Machine-learning estimates, not calculations

{"formula": "Pnma TiSi(001) on P63/mmc Li3P(0001)", "xc": "ML-predicted r²SCAN+rVV10", "remark": "this method failed a lab check: work of separation", "work of separation [J/m²]": 1.16}
{"formula": "Nb2C (100) (Pnma) deposited on Ca2Ge (001) (Pnma)", "xc": "ML-predicted r²SCAN+rVV10", "remark": "this method failed a lab check: work of separation", "work of separation [J/m²]": 2.04}
{"formula": "MgGeN2 (010) (Pna2_1) deposited on ZnGeN2 (010) (Pna2_1)", "xc": "ML-predicted r²SCAN+rVV10", "work of separation [J/m²]": 4.33}
{"formula": "LaRu2 (110) (Fd-3m) deposited on HfW2 (110) (Fd-3m)", "xc": "ML-predicted r²SCAN+rVV10", "work of separation [J/m²]": 5.63}
{"formula": "P6/mmm TaB2(10-11) on P42/mnm MgH2(100)", "xc": "ML-predicted r²SCAN+rVV10", "remark": "this method failed a lab check: work of separation", "work of separation [J/m²]": 1.62}
{"formula": "Fm-3m Co(100) on R3m NiS(02-21)", "xc": "ML-predicted r²SCAN+rVV10", "work of separation [J/m²]": 2.75}
{"formula": "PtP2 (100) (Pa-3) deposited on BaZrN2 (001) (P4/nmm)", "xc": "ML-predicted r²SCAN+rVV10", "work of separation [J/m²]": 1.08}
{"formula": "ThNi2 (10-10) (P6/mmm) deposited on K2S3 (110) (Cmc2_1)", "xc": "ML-predicted r²SCAN+rVV10", "remark": "this method failed a lab check: work of separation", "work of separation [J/m²]": 1.7}
{"formula": "Y5Ge3 (10-10) (P6_3/mcm) deposited on Zr2InN (0001) (P6_3/mmc)", "xc": "ML-predicted r²SCAN+rVV10", "work of separation [J/m²]": 3.07}
{"formula": "I4/mcm Mo2B(001) on Fm-3m Ir(110)", "xc": "ML-predicted r²SCAN+rVV10", "work of separation [J/m²]": 6.07}
{"formula": "SrHg (111) (Pm-3m) deposited on SnSe (100) (Pnma)", "xc": "ML-predicted r²SCAN+rVV10", "remark": "this method failed a lab check: work of separation", "work of separation [J/m²]": 0.94}
{"formula": "P6/mmm TiB2(0001) on Pm-3m YAg(111)", "xc": "ML-predicted r²SCAN+rVV10", "work of separation [J/m²]": 3.88}
{"formula": "TaSi2 (0001) (P6_422) deposited on V2AlC (0001) (P6_3/mmc)", "xc": "ML-predicted r²SCAN+rVV10", "work of separation [J/m²]": 5.82}
{"formula": "P63/mmc Sr(10-10) on Pbcn Mo2C(111)", "xc": "ML-predicted r²SCAN+rVV10", "work of separation [J/m²]": 2.25}
{"formula": "Mo3Ge (100) (Pm-3n) deposited on Ta2Se3 (10-1) (P2_1/m)", "xc": "ML-predicted r²SCAN+rVV10", "work of separation [J/m²]": 1.74}
{"formula": "CuAu3 (100) (Pm-3m) deposited on TaRu (101) (P4/mmm)", "xc": "ML-predicted r²SCAN+rVV10", "work of separation [J/m²]": 3.72}
{"formula": "Rh (100) (Fm-3m) deposited on W2C (010) (Pbcn)", "xc": "ML-predicted r²SCAN+rVV10", "work of separation [J/m²]": 5.56}
{"formula": "Pm-3n Nb3Pt(111) on Fm-3m Cu(111)", "xc": "ML-predicted r²SCAN+rVV10", "work of separation [J/m²]": 3.49}
{"formula": "Cr2AlC (0001) (P6_3/mmc) deposited on Ta2AlC (0001) (P6_3/mmc)", "xc": "ML-predicted r²SCAN+rVV10", "work of separation [J/m²]": 6.06}
{"formula": "P-4m2 AlGaAs2(112) [zincblende (110)] on I41/amd TiO2(112)", "xc": "ML-predicted r²SCAN+rVV10", "work of separation [J/m²]": 0.61}
{"formula": "ScGe (010) (Cmcm) deposited on Co2MnSi (211) (Fm-3m)", "xc": "ML-predicted r²SCAN+rVV10", "work of separation [J/m²]": 3.19}
{"formula": "SrNbO3 (100) (Pnma) deposited on CaNb2O6 (100) (Pbcn)", "xc": "ML-predicted r²SCAN+rVV10", "remark": "this method failed a lab check: work of separation", "work of separation [J/m²]": 1.83}
{"formula": "Sr-terminated SrHfO3 (101)–K (110) interface", "xc": "ML-predicted r²SCAN+rVV10", "remark": "this method failed a lab check: a work of adhesion's change between two substrates", "work of separation [J/m²]": 0.33}
{"formula": "TaP (101) (I4_1md) deposited on Nb4O5 (201) (P4_2/nmc)", "xc": "ML-predicted r²SCAN+rVV10", "work of separation [J/m²]": 2.54}